These calculated values have been blurred a little, so none is exact.

The approximate DFT (r2SCAN) value of the relative energy (As site in bulk-like Al0.5Ga0.5As vs. main interface site) for S in place of As at the interface of Al0.5Ga0.5As on GaAs(001) (1.56×10¹⁴ per cm²) is about -0.07 eV.
Result for rhombohedral SrCN2(01-12) grown on trigonal BaMg2P2(0001), approximate r²SCAN+rVV10 level, separation work: 0.83 J/m^2.
According to approximate DFT (r2SCAN), the segregation energy from bulk Si0.25Ge0.75 for interstitial Cu at the Ge/Si0.25Ge0.75(001) interface (areal density 1.59 × 10¹⁴ cm⁻²) (remark: another sort of site lies lower; the alloy is an ordered stand-in) equals -0.01 eV.
Method: approximate r²SCAN (VASP, relaxed, force limit: 0.01, spin orbit: False); property: E_seg relative to the bulk; structure: In for Si in plane 4 (site 1, with 4 Si as neighbours) at a contact of amorphous Ti0.50Si0.50 on Si, sample 11; value: about -0.7 eV.
Property: migration energy (E_m) for three-dimensional transport; system: Mn hopping between interstitial positions in GaSb (2+ charge state, unpaired electrons: 5); approximate DFT (r2SCAN) value: about 0.6 eV.
What does approximate r²SCAN+rVV10 give for the unrelaxed work of separation W_sep of graphite/single-layer Bi2Te3? 0.23 J/m^2.
Approximate DFT (r2SCAN) predicts the highest saddle-point energy for solute jumps for the Zr–vacancy pair moving on the Hf sublattice in monoclinic HfO2 (P21/c, monoclinic, 4- charge state) to be 2.2 eV.
According to approximate hybrid DFT (HSE06), the E(2-/3-) - E_VBM for Ti on Hf's site next to interstitial O in HfO2 (Pca21) equals 3.91 eV.
For the E_seg per defect for a Σ3(111) grain boundary in Ir with C in hole 1, the approximate r²SCAN (Ansatz, relaxing) value is -0.25 eV.
The hole barrier from Bi2TeO6 into Nd2O2S that approximate r²SCAN+rVV10 with HSE06 band edges assigns to an orthorhombic Bi2TeO6(110)/trigonal Nd2O2S(0001) stack (remark: 4f levels left out) is about -1.5 eV.
Result for a rhombohedral KSmS2(10-14)/monoclinic SrBi2O4(100) stack (remark: 4f levels left out), approximate r²SCAN+rVV10 with HSE06 band edges level, electron barrier from SrBi2O4 into KSmS2: 0.02 eV.
In the case of phosphorus in place of germanium at site 6, coordinated to 5 Ti and 2 Si, inside the amorphous Ti0.50(Si,Ge)0.50 layer contacting the Si0.5Ge0.5 substrate (sample 6), the electron barrier height shift from approximate HSE06 (VASP, unrelaxed, cutoff ev: 420, datasets: semicore, k points: 2) is about -0.09 eV.
The entry for the GaP/Si(001) heterojunction with Pb replacing an interfacial Si atom (areal density 1.69 × 10¹⁴ cm⁻²) records the approximate hybrid DFT (HSE06) energy of segregation from the silicon interior to the interface as about -0.01 eV.
The approximate r²SCAN with HSE06 band edges functional places the barrier height Φ_Bp for AlGaN2(0001) covered by NiB (remark: this method failed its lab check) at about 2.0 eV.
If you need the change in the band offsets of In0.5Al0.5As relative to In0.5Ga0.5As for Fe substituting for Al, Ga or In at the In0.5Al0.5As/In0.5Ga0.5As(001) interface (areal density 1.44 × 10¹⁴ cm⁻²), approximate hybrid DFT (HSE06) gives about 0.0 eV.
At the approximate r²SCAN+rVV10 with HSE06 band edges level, the hole barrier from SnSb2Te4 into WS2 for the WS2/SnSb2Te4 vdW heterojunction (remark: this method failed a lab check: barrier for holes) is 0.47 eV.
The approximate DFT (r2SCAN) data give the metastable E(3-/4-) - E_VBM for the Ta_Hf–F_O pair in ordered Hf0.5Zr0.5O2 (Pc, monoclinic, ordered alloy) as about 4.61 eV.
